Properties predicted by machine learning for real and hypothetical materials (not simulated directly)

compound, symmetry, method, remark, result
TiZr₄Hf₃O₁₆, "I4̄m2, No. 119", ML-DFT (r2SCAN), -, ε_∞ 4.99
AgNbO₃/BaₓPb₁₋ₓTiO₃ (x = 0.5) (substrate: SrTiO₃(001)), -, an ML model of a dielectric-dependent hybrid + spin-orbit coupling, this method failed a lab check, conduction band step from AgNbO₃ to Ba₀.₅Pb₀.₅TiO₃ 0.42 eV